Surrogate-model predictions

At the ML-HSE06 level, a complex of C at a site normally held by O and a single N atom replacing O at nearest-neighbour separation in rutile GeO2 (space group P42/mnm) (remark: shallow levels aren't counted) shows a depth of the -1/-2 level below the CBM of 0.34 eV.

At the surrogate HSE06 level, Zr on the Hf site next to Zr in place of one Si atom in hafnon, HfSiO4 (remark: shallow levels aren't counted) shows a transition level below conduction band (0/-1) of 1.35 eV.

At the ML-HSE06 level, an Al_C substitution next to substitutional Ti on the Si sublattice in 4H-SiC (space group P63mc) (remark: shallow levels aren't counted) shows a distance of the +1/0 level below the conduction band of 2.22 eV.

At the ML-estimated HSE06 level, Be on Al's site next to N on O's site in corundum (Al2O3) (remark: shallow levels aren't counted) shows a ε(+2/+1) measured down from the conduction band edge of 6.13 eV.

At the estimated HSE06 level, As at an O site next to Te in place of one O atom in rock-salt MgO (remark: shallow levels aren't counted) shows an energy of the +3/+2 transition below the conduction band bottom of 5.31 eV.